{"compound": "glassy tin-tantalum-antimony-tellurium (27 at.% Sn, 22 at.% Ta, 24 at.% Sb and 27 at.% Te)", "method": "ML-r²SCAN+rVV10", "remark": "a learned potential made the glass", "density [g/cm³]": 7.59}
{"compound": "amorphous Al18S82", "method": "ML-r²SCAN+rVV10", "remark": "a learned potential made the glass", "density [g/cm³]": 2.12}
{"compound": "amorphous B56Zr22Al15Si7 oxynitride with 39% N", "method": "ML-r²SCAN+rVV10", "remark": "a learned potential made the glass", "density [g/cm³]": 3.22}
{"compound": "glassy germanium-arsenic-selenium (17 at.% Ge, 61 at.% As and 22 at.% Se)", "method": "ML-r²SCAN+rVV10", "remark": "a learned potential made the glass", "density [g/cm³]": 4.70}
{"compound": "glassy Ti₂₂.₈Ta₇.₇Si₁.₆O₆₇.₉", "method": "ML-r²SCAN+rVV10", "remark": "a learned potential made the glass", "density [g/cm³]": 4.98}
{"compound": "amorphous Hf46Ti31La14Al9 oxide", "method": "ML-r²SCAN+rVV10", "remark": "a learned potential made the glass", "density [g/cm³]": 6.89}
{"compound": "glassy Y₃₅.₃Ge₃.₉O₆₀.₈", "method": "ML-r²SCAN+rVV10", "remark": "a learned potential made the glass", "density [g/cm³]": 5.10}
{"compound": "glassy Ti₂₅.₅Al₆.₅Hf₂.₄O₆₅.₆", "method": "ML-r²SCAN+rVV10", "remark": "a learned potential made the glass", "density [g/cm³]": 4.28}
{"compound": "glassy AgS₉", "method": "ML-r²SCAN+rVV10", "remark": "a learned potential made the glass", "density [g/cm³]": 2.77}
{"compound": "glassy Ta₂₃Si₅.₁Al₁.₈O₇₀.₂", "method": "ML-r²SCAN+rVV10", "remark": "a learned potential made the glass", "density [g/cm³]": 6.39}
{"compound": "glassy Zr₁₈.₃W₁₁.₂O₇₀.₄", "method": "ML-r²SCAN+rVV10", "remark": "a learned potential made the glass", "density [g/cm³]": 5.75}
{"compound": "glassy arsenic-tellurium (19 at.% As and 81 at.% Te)", "method": "ML-r²SCAN+rVV10", "remark": "a learned potential made the glass", "density [g/cm³]": 5.59}
{"compound": "amorphous Ga28Ge5S67", "method": "ML-r²SCAN+rVV10", "remark": "a learned potential made the glass", "density [g/cm³]": 3.02}
{"compound": "melt-quenched amorphous iron-cobalt-yttrium (44 at.% Fe, 42 at.% Co and 14 at.% Y)", "method": "ML-r2SCAN", "remark": "a learned potential made the glass", "density [g/cm³]": 7.30}
{"compound": "amorphous La49Ni42Zr9 oxide", "method": "ML-r²SCAN+rVV10", "remark": "a learned potential made the glass", "density [g/cm³]": 6.12}
{"compound": "amorphous Si68Y32 oxynitride with 70% N", "method": "ML-r²SCAN+rVV10", "remark": "a learned potential made the glass", "density [g/cm³]": 3.80}
{"compound": "melt-quenched amorphous nickel-aluminum-phosphorus (78 at.% Ni, 15 at.% Al and 7 at.% P)", "method": "ML-r2SCAN", "remark": "a learned potential made the glass", "density [g/cm³]": 7.79}
{"compound": "glassy Ba₁₂.₈Ti₁₁.₃Si₇.₁Hf₆.₄O₆₂.₄", "method": "ML-r²SCAN+rVV10", "remark": "a learned potential made the glass", "density [g/cm³]": 5.02}
{"compound": "glassy Si₁₆.₂In₁₃.₄La₁₁O₄₀.₄N₁₉", "method": "ML-r²SCAN+rVV10", "remark": "a learned potential made the glass", "density [g/cm³]": 5.29}
{"compound": "glassy Al₂₀.₄Si₁₈B₁.₆O₄₂N₁₈", "method": "ML-r²SCAN+rVV10", "remark": "a learned potential made the glass", "density [g/cm³]": 2.87}
{"compound": "amorphous Si58Ca33B9 oxynitride with 31% N", "method": "ML-r²SCAN+rVV10", "remark": "a learned potential made the glass", "density [g/cm³]": 2.73}
{"compound": "glassy Hf₁₈.₈Al₆.₆Sc₅.₆Nb₃.₈O₆₅.₃", "method": "ML-r²SCAN+rVV10", "remark": "a learned potential made the glass", "density [g/cm³]": 7.16}
{"compound": "glassy Hf₁₉.₈Zr₉.₂Lu₅.₁O₆₅.₈", "method": "ML-r²SCAN+rVV10", "remark": "a learned potential made the glass", "density [g/cm³]": 8.38}
{"compound": "glassy In₁₄.₆Ta₁₀.₅Si₈.₈O₆₆", "method": "ML-r²SCAN+rVV10", "remark": "a learned potential made the glass", "density [g/cm³]": 6.12}